* tetragonal Ba2OTe (P4/nmm, No. 129): ML-r²SCAN+rVV10 hole effective mass mp* 0.96 m_e
* Mg2Mo7O16 (R-3): ML-r2SCAN hole effective mass mp* 9.5 m_e
* C3H9Al3Cl9N3Si3 (R3c): ML-r²SCAN+rVV10 hole effective mass mp* 8.1 m_e
* Na4PdRuF12 (Pmm2): ML-r2SCAN hole effective mass mp* 22.5 m_e
* trigonal CdInSeS (P3m1, No. 156): ML-r²SCAN+rVV10 hole effective mass mp* 0.73 m_e
* monoclinic AgS3 (C2, No. 5): ML-r2SCAN hole effective mass mp* 0.95 m_e
* hexagonal ordered K2.5Li0.5As (P63/mmc, No. 194): ML-r²SCAN+rVV10 hole effective mass mp* 4.7 m_e
* triclinic Cs3ScNi2O9 (P-1, No. 2): ML-r²SCAN+U hole effective mass mp* 11.8 m_e
* orthorhombic Ga4Ge3O12 (Cmmm, No. 65): ML-r2SCAN hole effective mass mp* 2.74 m_e
* triclinic Sr3LaTi2O8 (P1, No. 1): ML-r²SCAN+U hole effective mass mp* 2.66 m_e
* rhombohedral ordered Ba0.5Sr0.5ZrB2O6 (R-3, No. 148): ML-HSE06 with spin-orbit coupling where it matters, averaged at 300 K, over all directions direction-averaged hole mass from HSE06 3.10 m_e
* trigonal Rb2IrTiH6 (P-3m1, No. 164): ML-r2SCAN hole effective mass mp* 10.6 m_e
* triclinic NdZnAsO (P1, No. 1): ML-r2SCAN hole effective mass mp* 0.46 m_e
* trigonal SrIr2O6 (P-31m, No. 162): ML-r2SCAN hole effective mass mp* 3.7 m_e
* triclinic BaMn(PO4)2 (P-1, No. 2): ML-r²SCAN+U hole effective mass mp* 5.2 m_e
* monoclinic LaAuTe3 (P21/c, No. 14): ML-r²SCAN+rVV10 hole effective mass mp* 0.54 m_e
* monoclinic lithium stannate (C2/c, No. 15): ML-r2SCAN hole effective mass mp* 2.75 m_e
* triclinic Cs2Zr4GaReWO17 (P-1, No. 2): ML-r²SCAN+rVV10 hole effective mass mp* 6.3 m_e
* monoclinic C16H6Cu2N16 (P21/c, No. 14): ML-r2SCAN hole effective mass mp* 9.8 m_e
* monoclinic Mg3Ag2Te4 (C2/m, No. 12): ML-r²SCAN+rVV10 hole effective mass mp* 0.49 m_e
* orthorhombic Rb2ScHfO3N (Pmm2, No. 25): ML-r²SCAN+rVV10 hole effective mass mp* 1.21 m_e
* monoclinic Mn3Sc2In6Al13O36 (Cm, No. 8): ML-r2SCAN hole effective mass mp* 13.0 m_e
* monoclinic Mg2(SbO4)F (Cm, No. 8): ML-r2SCAN hole effective mass mp* 3.9 m_e
* tetragonal Ga4SnSb2Se (I-4, No. 82), carriers: holes: ML-HSE06 with spin-orbit coupling where it matters, averaged at 300 K, over all directions direction-averaged hole mass from HSE06 0.302 m_e
* tetragonal RbPb (I41/acd, No. 142): ML-r²SCAN+rVV10 hole effective mass mp* 0.50 m_e
* trigonal ordered Fr2K0.75Rb0.25F3 (P31, No. 144): ML-r2SCAN hole effective mass mp* 4.4 m_e
* NdRhTe (F-43m): ML-r²SCAN+rVV10 hole effective mass mp* 0.298 m_e
* BaNd2NiO5 (Immm): ML-r²SCAN+U hole effective mass mp* 1.87 m_e
* monoclinic SrIn2F8 (C2/m, No. 12): ML-r2SCAN hole effective mass mp* 5.7 m_e
* rhombohedral K2Sn(SO4)2 (R-3m, No. 166): ML-r2SCAN hole effective mass mp* 3.19 m_e
* NaMgIrH6 (R-3m): ML-r2SCAN hole effective mass mp* 4.3 m_e
* tetragonal Ca2CuCdO4 (P4/mmm, No. 123): ML-r2SCAN hole effective mass mp* 0.45 m_e